ordered AlAs0.5P0.5 in P-4m2 / ML-DFT-r2SCAN / hole–LO-phonon Fröhlich coupling αh 0.32
Cs4UO2(PO4)2 in P42/nmc / ML-DFT-r2SCAN / hole–LO-phonon Fröhlich coupling αh 14.6